These calculated values have been blurred a little, so none is exact

GeO2, interstitial Br atoms in charge state -1, rutile | approximate r2SCAN | activation energy for migration (in all three dimensions): 1.2 eV
TiO2 (P42/mnm), +3 state of mobile interstitial Al, rutile | approximate r2SCAN | migration barrier (along [0 0 1]): 0.61 eV